Surrogate-model predictions for known or invented materials (not calculations).

| Formula | Symmetry | Case | Functional | Remark | Result |
|---|---|---|---|---|---|
| glassy Sn0.14Sb0.38Se0.48 | - | - | ML-r2SCAN with HSE06's shift | a learned potential made the glass; this method failed a lab check | estimated Tauc band gap 0.71 eV |
| AcGdO2 | R-3m, rhombohedral | (0001) face | ML-r²SCAN | - | surface formation energy 0.97 J m⁻² |